Estimated by a model fitted to DFT

Within surrogate r²SCAN+rVV10, V3B2(110) covered by NbO(100) is found to have a work of separation of 4.89 J/m². Cu3Au(111) on a CoSi(001) (FeSi type) substrate was studied in surrogate r²SCAN+rVV10 (remark: this method has passed no lab check, and failed one on pairs that react), where its work of separation equals 2.9 J/m². Fd-3m SrPd2(100) on Fm-3m Yb(110) was studied in surrogate r²SCAN+rVV10, where its work of separation equals 2.48 J/m². Within surrogate r²SCAN+rVV10, YSb(100) covered by LaMg3(100) is found to have a work of separation of 1.16 J/m². Within surrogate r²SCAN+rVV10, Nb2O5(001) covered by BaMoO3(110) (remark: this method failed a lab check: work of separation) is found to have a work of separation of 1.6 J/m². La(001) on a SnO2(110) (rutile type) substrate was studied in surrogate r²SCAN+rVV10 (remark: this method failed a lab check: a work of adhesion's change between two substrates), where its work of separation equals 3.47 J/m². Within surrogate r²SCAN+rVV10, Pd4S(110) covered by NdHg(110) is found to have a work of separation of 3.45 J/m². Within surrogate r²SCAN+rVV10, Th(111) covered by HfRu(100) is found to have a work of separation of 5.12 J/m².